Approximate values from a learned model (not first-principles results).

## fcc Ag(110) contact on rhombohedral CsICl2(0001), coincidence cell 4
ML-r2SCAN+rVV10 with HSE06 band edges results
remark: this method failed a lab check
n-type Schottky barrier: 1.37 eV

## hexagonal TaS2(0001) contact on tetragonal ZnGa2Se4(100), coincidence cell 2
ML-r2SCAN+rVV10 with HSE06 band edges results
remark: this method failed a lab check
n-type Schottky barrier: 1.22 eV

## WC-type MoP(10-10) contact on trigonal SrSb2O6(10-12)
ML-r2SCAN+rVV10 with HSE06 band edges results
remark: this method failed a lab check
n-type Schottky barrier: 0.78 eV

## tetragonal TaP(001) contact on orthorhombic ZnGeN2(010)
ML-r2SCAN+rVV10 with HSE06 band edges results
remark: this method failed a lab check
n-type Schottky barrier: 0.96 eV

## Pm-3m HoMg(100) on I-42m Cu2CdSnTe4(001)
ML-r2SCAN+rVV10 with HSE06 band edges results
remark: this method failed a lab check; 4f levels left out
n-type Schottky barrier: 0.32 eV

## β′-NbRu(110) contact on hexagonal MoSe2(0001)
ML-r2SCAN+rVV10 with HSE06 band edges results
remark: this method failed a lab check
n-type Schottky barrier: 0.59 eV

## Pnma PtSi(100) on I4/mmm OsAl2(110), fit 3
ML-r2SCAN+rVV10 with HSE06 band edges results
remark: this method failed a lab check
n-type Schottky barrier: 0.82 eV

## tetragonal NbP(101) contact on monoclinic LaVO4(001), coincidence cell 3
ML-r2SCAN+rVV10 with HSE06 band edges results
remark: this method failed a lab check
n-type Schottky barrier: 0.85 eV

## hexagonal Co(0001) contact on trigonal La2O3(0001)
ML-r2SCAN+rVV10 with HSE06 band edges results
remark: this method failed a lab check
n-type Schottky barrier: 1.91 eV

## cubic YPt3(111) contact on cubic GaSb(100)
ML-r2SCAN+rVV10 with HSE06 band edges results
remark: this method failed a lab check
n-type Schottky barrier: 0.60 eV

## Im-3m W(110) on I4/mmm Sr4As2O(001)
ML-r2SCAN+rVV10 with HSE06 band edges results
remark: this method failed a lab check
n-type Schottky barrier: 0.01 eV

## tetragonal TiAlN2(001) [rock salt (100)] contact on trirutile ZnSb2O6(101)
ML-r2SCAN+rVV10 with HSE06 band edges results
remark: this method failed a lab check
n-type Schottky barrier: -0.42 eV

## cubic Ca(111) contact on monoclinic As2Se3(010)
ML-r2SCAN+rVV10 with HSE06 band edges results
remark: this method failed a lab check
n-type Schottky barrier: 1.00 eV

## Fm-3m Al(110) on I222 Ag2BaSnSe4(010)
ML-r2SCAN+rVV10 with HSE06 band edges results
remark: this method failed a lab check
n-type Schottky barrier: 0.72 eV

## cubic LaCd(100) contact on tetragonal HfO2(001), coincidence cell 3
ML-r2SCAN+rVV10 with HSE06 band edges results
remark: this method failed a lab check
n-type Schottky barrier: 1.17 eV

## tetragonal CoSn2(110) contact on cubic BaS(100)
ML-r2SCAN+rVV10 with HSE06 band edges results
remark: this method failed a lab check
n-type Schottky barrier: 0.99 eV